Estimates, from a fitted model

For each compound: ML-estimated refractive index n; ML-estimated volume per atom [Å³]; ML-estimated formation energy [eV/atom]
KAg(MgN)$_{2}$ is 2.32 16.00 -0.48
NiMo2F14 is 1.58 13.50 -2.42
NaHCOF$_{4}$ is 1.31 12.05 -2.07
CdC$_{2}$O$_{2}$ is 1.90 12.92 -0.76
Ba$_{6}$Al$_{8}$In$_{4}$SiO$_{26}$ is 1.77 14.56 -3.07
ReNiO$_{3}$ is 2.79 10.09 -1.46
K$_{3}$B$_{7}$O$_{12}$ is 1.54 12.04 -2.65
RbHfCdF$_{7}$ (Cmcm) is 1.45 15.73 -3.39
NaReS$_{0.2}$O$_{3.8}$ is 1.74 14.27 -1.82
Pb$_{0.552}$Cd$_{0.2512}$Zn$_{0.0218}$Sr$_{0.175}$F$_{2}$ is 1.68 15.60 -2.68
Ba$_{2}$VO$_{3}$(NbO$_{4}$) is 1.94 15.99 -3.07
ScAg$_{3}$S$_{3}$ is 2.93 19.63 -0.83
Ti$_{2}$Al$_{2}$O$_{7}$ is 1.99 11.16 -3.32
As$_{0.17}$P$_{0.83}$ is 3.44 19.95 -0.03
GaSe2NCl4 is 1.87 28.5 -0.62
ReH$_{4}$PS$_{4}$ is 2.14 16.61 -0.30
K$_{2}$NiPdO$_{4}$ (P2/m) is 2.05 15.38 -1.25
KSr$_{2}$Ta$_{3}$O$_{10}$ (P2$_{1}$/m) is 2.01 14.30 -3.16
Na2MoF6 is 1.42 14.16 -2.86
CuO$_{3}$Pb is 2.68 13.09 -0.86
RbSmTe$_{2}$Ir$_{3}$S$_{6}$ is 3.31 22.4 -0.88
K2BeBr4 is 1.64 31.1 -1.77
BiB$_{2}$BrO$_{4}$ is 1.99 14.13 -2.00
La(SO$_{4}$)Cl is 1.70 15.53 -2.56
EuFeSe$_{3}$ is 3.43 22.7 -1.15
Gd$_{2}$CF$_{2}$ is 2.96 15.76 -2.60
ZrMnAl4H3C5 is 2.61 10.94 -0.38
Sb$_{2}$TeI$_{2}$O is 3.32 31.1 -0.57
NH$_{4}$FeF$_{3}$ is 1.48 9.01 -1.44
Zn$_{2}$CuAs$_{2}$S$_{7.36}$Se$_{0.64}$ is 2.55 22.1 -0.40
AsIn$_{3}$Se$_{3}$ (R3m) is 2.86 28.4 -0.56
NH$_{4}$MnBr$_{3}$ (P6$_{3}$/mmc) is 1.79 17.30 -0.78